Machine-learning estimates for materials that may not exist.

- amorphous Si37Al29Sr27Ti7 oxynitride with 21% N: an ML model of a learned potential density (d) 3.30 g/cc